Output of a DFT surrogate

Hf0.56Zr0.29Si0.15OxNy glass (N/(N+O) = 0.28)
functional: ML-r²SCAN with HSE06's shift
remark: a learned potential made the glass; this method failed a lab check
estimated Tauc optical gap: 3.7 eV

C10H17NO3 (P2_1)
functional: ML-DFT (r2SCAN)
optical dielectric constant: 2.4

Fd-3m YNi2(100) on P42/nmc ZrO2(001)
functional: ML-r²SCAN+rVV10
remark: this method failed a lab check
work of separation per unit area: 2.2 J/m2

paraelectric BaAl2O4 (0001) grown on trigonal SiO2 (01-11)
functional: ML-r²SCAN+rVV10 with HSE06 band edges
valence band offset Ev(BaAl2O4) − Ev(SiO2): 1.1 eV

MgPd3Sn (Cmcm), Pd and Sn on each other's sites, charge: 0
functional: ML-DFT (r2SCAN)
close anti-site pair energy: 1.4 eV

MnZn12CrGa4 (C2/m)
functional: ML-DFT (r2SCAN)
rigidity modulus: 33 GPa

NiFe4Te4 (Pmm2)
functional: ML-DFT (r2SCAN)
ωp: 1.4 eV

CoPd7N4 (P-1)
functional: ML-DFT (r2SCAN)
ωp: 2.5 eV

C13H14N2O5S (P-1), neutral H vacancy, H-rich
functional: ML-DFT (r2SCAN)
energy of formation: 1.9 eV

Sr3ScGaO6 (R-3c)
functional: ML-r²SCAN+U and HSE06
low-frequency dielectric constant: 15

amorphous Zr57S43 oxide
functional: ML-r²SCAN+rVV10
remark: a learned potential made the glass
ρ: 4.1 g/cm3

Os4MnRh3 (Pmmm)
functional: ML-DFT (r2SCAN)
heat of formation: 0.0 eV per atom

RbYS4 (P4/nbm)
functional: ML-DFT (r2SCAN)
electron effective mass: 0.6 m_0

LiMg2AgAs2 (I-42d), interstitial Cu
functional: an ML model of the study of a defect (r²SCAN+rVV10, against HSE06's band edges)
remark: further charges may be stable
defect formation energy for a midgap Fermi level, minimized over the allowed atomic chemical potentials: 1.4 eV

VB2/AlGaSb2 (001)
functional: ML-r²SCAN with HSE06 band edges
remark: this method failed a lab check
n-type Schottky barrier height: 0.5 eV

TiAl/Si (100), with Ag segregation
functional: ML-DFT (r2SCAN)
specific interface energy γi: 0.6 J/m2

La2Sb6Ga3 (P-62m)
functional: ML-DFT (r2SCAN)
estimated electronic band gap: 0.0 eV

La4Sb3Br (Cmmm)
functional: ML-DFT (r2SCAN)
heat of formation: -1.6 eV per atom

Li3Ru2PdSn3 (P-62m)
functional: ML-DFT (r2SCAN)
ωp: 3.7 eV

MoNBr3 in bilayer form
functional: ML-r²SCAN+rVV10
remark: this method failed a lab check
separation energy per unit area: 0.18 J/m2

Li2BeSiO4 (P2_1/c)
functional: ML-hybrid DFT (HSE06)
optical dielectric constant: 2.6

Nb3VO10 (P2_1/c), (001) facet, from the bulk band edges
functional: ML-DFT (r2SCAN)
ionization potential: 8.6 eV

HfOs/Ga2AsSb (001)
functional: ML-DFT (r2SCAN)
specific interface energy γi: 0.9 J/m2

Ba2Sc2Ag2Te3O3 (C2/m), Ba vacancy
functional: ML-r²SCAN+rVV10 with HSE06 band edges
remark: further charges may be stable
(+/0) charge transition level above the VBM: 0.0 eV